ML-r²SCAN with HSE06 band edges gives the point defect N<sub>O</sub> in 1:2 ordered perovskite barium magnesium tantalum oxide (remark: further charges may be stable) a transition level above valence band (+1/0) of 1.37 eV.
ML-r²SCAN with HSE06 band edges predicts that Zr on Gd's site in GdOF (space group P4/nmm) (remark: further charges may be stable) has a transition level above valence band (+1/0) of 4.93 eV.
ML-DFT-HSE06 predicts that the point defect Sr<sub>Sn</sub> in monoclinic Cu<sub>2</sub>CdSnSe<sub>2</sub>S<sub>2</sub> (space group C2, no. 5) (remark: further charges may be stable) has a transition level above valence band (+1/0) of 0.15 eV.
ML-r²SCAN+rVV10 with HSE06 band edges gives S vacancy in LaCeNp2Tl4S8 (space group R3) (remark: further charges may be stable) a transition level above valence band (+1/0) of 1.41 eV.
ML-r²SCAN+rVV10 with HSE06 band edges gives the point defect H<sub>i</sub> in trigonal titanium(IV) sulfide (space group P-3m1, no. 164) (remark: further charges may be stable) a transition level above valence band (+1/0) of 0.60 eV.
ML-DD-RSH-CAM gives the point defect Ca<sub>Sr</sub> in tetragonal double perovskite Sr<sub>2</sub>GaSbO<sub>6</sub> (remark: further charges may be stable) a transition level above valence band (+1/0) of 1.15 eV.
ML-DD-RSH-CAM gives the point defect Zn<sub>Ga</sub> in tetragonal InGaN<sub>2</sub> (space group I-42d, no. 122) (remark: further charges may be stable) a transition level above valence band (+1/0) of 0.07 eV.
ML-r²SCAN+rVV10 with HSE06 band edges predicts that interstitial S in BaCu2SnS4 (space group Ama2) (remark: further charges may be stable) has a transition level above valence band (+1/0) of 0.33 eV.